Rough figures, taken from calculations and perturbed at random

Crystal	Symmetry	System	Method	Remark	Result
α-quartz silica	P3221, trigonal	nearest-neighbor S_O–P_Si pair	approximate hybrid DFT (HSE06)	-	association energy (positive means attraction) for EF at the CBM 0.73 eV
o-hafnium oxide	Pca21, orthorhombic	nearest-neighbor V_O–La_Hf pair	approximate hybrid DFT (HSE06)	-	association energy (positive means attraction) for neutral pair from neutral constituents 4.48 eV
cubic gallium arsenide	-	nearest-neighbor V_Ga–B_Ga pair	approximate hybrid DFT (HSE06)	B_Ga–v_Ga can rearrange into a lower defect; v_Ga can rearrange into a lower defect	association energy (positive means attraction) for B_Ga[0] + V_Ga[−] ⇌ (B_Ga–V_Ga)[−] -0.1 eV
wurtzite ZnO	P63mc	Cl on O's site next to Cl on O's site	approximate hybrid DFT (HSE06)	-	association energy (positive means attraction) for EF at the VBM -0.61 eV
wurtzite GaN	P63mc	Ca on Ga's site next to interstitial H	approximate hybrid DFT (HSE06)	-	association energy (positive means attraction) for neutral pair from neutral constituents 4.52 eV
monoclinic zirconia	P21/c, monoclinic	nearest-neighbor Ti_Zr–N_O pair	approximate hybrid DFT (HSE06)	-	association energy (positive means attraction) for N_O[−] + Ti_Zr[−] ⇌ (N_O–Ti_Zr)[2−] -0.64 eV
diamond cubic Si	Fd-3m	P on Si's site next to P on Si's site	approximate hybrid DFT (HSE06)	-	association energy (positive means attraction) for neutral pair from neutral constituents 0.37 eV
alpha-Al2O3	R-3c	Cl on O's site next to interstitial H	approximate hybrid DFT (HSE06)	-	association energy (positive means attraction) for Cl_O[+] + H_i[+] ⇌ (Cl_O–H_i)[2+] 0.43 eV
4H-silicon carbide	-	nearest-neighbor V_C–O_C pair	approximate hybrid DFT (HSE06)	-	association energy (positive means attraction) for O_C[2+] + V_C[2+] ⇌ (O_C–V_C)[4+] -1.88 eV
HfZrO4 (HZO)	Pc, monoclinic	nearest-neighbor Sr_Hf–Mg_Hf pair, an ordered alloy	approximate hybrid DFT (HSE06)	the host may rearrange around Mg_Hf–Sr_Hf(+1); the host may rearrange around Mg_Hf(+1); a lower state of Mg_Hf(+1) may be missing	association energy (positive means attraction) for Mg_Hf[+] + Sr_Hf[0] ⇌ (Mg_Hf–Sr_Hf)[+] 1.63 eV